compound & functional & remark & work of separation [J/m²] \\
\hline
lithium fluoride (100) (Fm$\bar{3}$m)/Hf$_5$Te$_4$(110) (I4/m) & ML-r2SCAN+rVV10 & this method failed a lab check & 0.38 \\
Fm-3m Pb(100) on Cc Ga2S3(010) & ML-r2SCAN+rVV10 & this method failed a lab check & 0.52 \\